Calculated results with some random noise added

## m-hafnium(IV) oxide, Cu interstitial complexed with a substitutional La impurity at the Hf site
approximate HSE06 results
binding energy (positive if they attract) (between neutral defects): 4.45 eV

## 4H-carborundum, N interstitial complexed with a substitutional N impurity at the C site
approximate HSE06 results
remark: N_i can rearrange into a lower defect
binding energy (positive if they attract) (between neutral defects): 2.57 eV

## monoclinic gallium sesquioxide, substitutional S impurity at the O site complexed with a substitutional Cl impurity at the O site
approximate HSE06 results
binding energy (positive if they attract) (between neutral defects): 0.11 eV

## zincblende gallium monoarsenide, substitutional Zn impurity at the Ga site complexed with a substitutional Cu impurity at the Ga site
approximate HSE06 results
binding energy (positive if they attract) (Cu_Ga(-2) + Zn_Ga(-1) → Cu_Ga–Zn_Ga(-3)): -0.4 eV

## diamond cubic elemental silicon, substitutional As dopant complexed with a substitutional Al dopant
approximate HSE06 results
binding energy (positive if they attract) (Fermi level at the valence band's top): 0.87 eV

## 2H-moly disulfide in P6<sub>3</sub>/mmc, No. 194, vacancy on the S sublattice complexed with a substitutional P impurity at the S site
approximate HSE06 results
remark: P_S–v_S(-3) has its parts in two layers
binding energy (positive if they attract) (Fermi level at the conduction band's bottom): -0.28 eV